Estimates for ideal, clean interfaces

At the surrogate r2SCAN+rVV10 level, iron(110) [Im-3m] deposited on IrGe4(10-11) [P3121] shows a work of separation of 3.4 J/m^2.

At the surrogate r2SCAN+rVV10 level, Pm-3m RbCaF3(110) on P63mc BeO(10-10) shows a work of separation of 0.9 J/m^2.

According to surrogate r2SCAN+rVV10, calcium iodide (0001) [P-3m1] deposited on CuPN2(110) [I-42d] has a work of separation of 0.3 J/m^2.

At the surrogate r2SCAN+rVV10 level, Ru2Si(100) [Pnma] deposited on PrCd(100) [Pm-3m] shows a work of separation of 4.5 J/m^2.